ML estimates for materials that may not exist:

compound  symmetry  case  theory  remark  result
germanium zirconium titanium oxide glass (Ge0.77Zr0.14Ti0.09O2)  -  -  ML-r2SCAN meta-GGA  a learned potential made the glass  static dielectric constant 7.9
Sc2InSnCI5  C2/m  -  ML-r2SCAN+rVV10  -  formation energy -0.93 eV/atom
V4Bi2O9  P-3c1  Bi and V on each other's sites, charge: 0  ML-r2SCAN meta-GGA  -  energy to exchange two nearby atoms 2.24 eV
Sc6As5N  C2/m  -  ML-r2SCAN meta-GGA  -  bulk modulus 99 GPa
cubic Cs(110) on cubic Si(100), fit 2  -  -  ML-r2SCAN+rVV10  this method failed a lab check  work of separation 1.14 J/m²
aluminum silicon oxide glass (Si/(Al+Si) = 0.03)  -  -  ML-r2SCAN+rVV10  a learned potential made the glass  formation energy -3.21 eV/atom
LaNi2GeH  Cmcm  -  ML-r2SCAN meta-GGA  -  bulk modulus 113 GPa
CuS2Au in bilayer form  -  -  ML-r2SCAN+rVV10  this method failed a lab check  work of separation 0.404 J/m²
K12Zn2Ni32SbP14  P-4m2  K and Ni on each other's sites, charge: 0  ML-r2SCAN meta-GGA  -  energy to exchange two nearby atoms 3.04 eV
Al  P6_3/mmc  Zr in dilute solid solution  ML-r2SCAN meta-GGA  -  heat of solution from its element -1.31 eV
Ca3NiRh2In3  P-62m  -  ML-r2SCAN meta-GGA  -  bulk modulus 75 GPa
crystalline HfZrN2/a-Al2O3 interface  -  -  ML-r2SCAN meta-GGA  a learned potential made the glass  unrelaxed work of separation 1.18 J/m²